Surrogate-model predictions

Within ML-r²SCAN+rVV10, tetragonal WSi2(101)/cubic Ag(111) is found to have a work of separation of 2.28 J/m².

Within ML-r²SCAN+rVV10, Cmcm ZrGe2(021) on Cmcm Zr3AlN(001) is found to have a work of separation of 2.8 J/m².

Within ML-r²SCAN+rVV10, Fm-3m NbC(100) on Pnma Co2Si(001) is found to have a work of separation of 2.88 J/m².

Fm-3m Ca(110) on Pm-3m PdCu3(100) was studied in ML-r²SCAN+rVV10, where its work of separation equals 2.37 J/m².

orthorhombic Ga(100)/hexagonal VB2(10-11) was studied in ML-r²SCAN+rVV10, where its work of separation equals 2 J/m².

monoclinic Ta6S(10-1)/cubic ZnS(110) was studied in ML-r²SCAN+rVV10 (remark: this method failed a lab check: work of separation), where its work of separation equals 1.89 J/m².

cubic TmMg(100)/orthorhombic La2TiO5(001) was studied in ML-r²SCAN+rVV10 (remark: this method failed a lab check: work of separation), where its work of separation equals 2.45 J/m².

Within ML-r²SCAN+rVV10, cubic YPd3(100)/cubic TiC(100) is found to have a work of separation of 2.46 J/m².

Within ML-r²SCAN+rVV10, trigonal Ta2C(01-11)/cubic LuMg(100) is found to have a work of separation of 2.75 J/m².

Within ML-r²SCAN+rVV10, tetragonal TlInTe2(110)/tetragonal Mg2NF(101) is found to have a work of separation of 0.49 J/m².

Within ML-r²SCAN+rVV10, Im-3m Nb(100) on Fdd2 PtF4(010) (remark: this method failed a lab check: work of separation) is found to have a work of separation of 6.05 J/m².

Within ML-r²SCAN+rVV10, hexagonal Dy(10-10)/rhombohedral LaAlO3(01-12) (remark: this method failed a lab check: work of separation) is found to have a work of separation of 2.3 J/m².

hexagonal NbB2(0001)/cubic HfW2(111) was studied in ML-r²SCAN+rVV10, where its work of separation equals 7.41 J/m².

Within ML-r²SCAN+rVV10, cubic Na(111)/rhombohedral Pt2Te3(0001) is found to have a work of separation of 0.76 J/m².

Within ML-r²SCAN+rVV10, cubic Cu3Au(111)/cubic CoSi(111) is found to have a work of separation of 2.95 J/m².

Within ML-r²SCAN+rVV10, tetragonal Cr5B3(112)/orthorhombic TaIrTe4(001) is found to have a work of separation of 2.07 J/m².